Output of a DFT surrogate for known or invented materials (not simulated directly).

| crystal | space group | case | theory | result |
|---|---|---|---|---|
| SrLa5BiS7 | P1 | (011)-oriented surface | an ML model of the study of adsorption in HSE06 (starting from r2SCAN's structures) | energy of adsorption of CO from the Heyd–Scuseria–Ernzerhof (HSE06) functional -0.50 eV |
| YSc2In9 | P4/mmm | (001)-oriented surface | an ML model of the study of adsorption in HSE06+D4 (starting from r2SCAN's structures) | HSE06-D4 adsorption energy of CO -1.20 eV |
| Pd6BP2 | P-6 | (11-21)-oriented surface | ML-RPBE | ΔE_ads(COOH) at the RPBE level -0.56 eV |
| LiAg2Mg | Fm-3m | (110)-oriented surface | ML-RPBE | ΔE_ads(CO) at the RPBE level -0.31 eV |
| Ca2Y2Se5 | P-3m1 | (0001)-oriented surface | ML-r2SCAN | r²SCAN adsorption energy of H 1.76 eV |
| LaPr6ScO2 | Pm | (010)-oriented surface | an ML model of the study of adsorption in HSE06+D4 (starting from r2SCAN+rVV10's structures) | HSE06-D4 adsorption energy of CO -2.83 eV |
| SrMgSi | Pnma | (001)-oriented surface | an ML model of the study of adsorption in HSE06 (starting from r2SCAN's structures) | E_ads(H) from HSE06 -0.27 eV |
| NaMo3Se4 | P-1 | (011) surface | ML-RPBE | ΔE_ads(CO) at the RPBE level -0.88 eV |
| La5Y2Al10 | Pm-3m | (100)-oriented surface | an ML model of the study of adsorption in HSE06 (starting from r2SCAN's structures) | E_ads(N) from HSE06 -2.07 eV |
| ScPd2In4 | P4/mmm | (001)-oriented surface | ML-r2SCAN | r²SCAN adsorption energy of H 0.00 eV |
| Cs2Ba9ZrPb3Br30 | Fm-3m | (111)-oriented surface | ML-RPBE | ΔE_ads(CO) at the RPBE level -0.05 eV |
| Rh2P2GaAl3 | P21 | (100)-oriented surface | an ML model of the study of adsorption in HSE06+D4 (starting from r2SCAN's structures) | HSE06-D4 adsorption energy of N2 -0.21 eV |